# Machine-learning estimates for known or invented materials (not first-principles results)

WHfGa2Sr4O12 [P4/m, tetragonal]
functional: ML-r2SCAN+U
estimated band gap Eg: 3.3 eV

ZnRh2O4 [Fd-3m], Fe on Zn's site, in the growth that favours it most
functional: ML-r2SCAN with HSE06 band edges
remark: further charges may be stable
defect formation energy with EF halfway between the VBM and CBM: 0.5 eV